Machine-learning estimates, not calculations

crystal; method; remark; work of separation [J/m²]
tetragonal CoPt(101) on top of orthorhombic GeS(100); estimated r²SCAN+rVV10; this method failed a lab check: work of separation; 1.23
TaN(10-10) [P-6m2] on top of cubic TbMg(100); estimated r²SCAN+rVV10; -; 2.99
cubic YRh2(110) on top of rhombohedral Y2C(10-14); estimated r²SCAN+rVV10; -; 3.27
cubic RbBr(100) on top of rhombohedral NiTiO3(10-11); estimated r²SCAN+rVV10; -; 0.51
CoO-terminated delafossite-type PtCoO2(01−11)–Na(110) interface; estimated r²SCAN+rVV10; this method has passed no lab check, and failed one on pairs that react; 1.51
cubic Ir2P(110) on top of cubic NiAl(110); estimated r²SCAN+rVV10; -; 4.12
Pm-3m TaIr3(110) on Fd-3m LaPt2(111); estimated r²SCAN+rVV10; -; 4.22
hexagonal AlTi4N3(0001) on top of cubic Cu3NbS4(110); estimated r²SCAN+rVV10; this method failed a lab check: work of separation; 2.91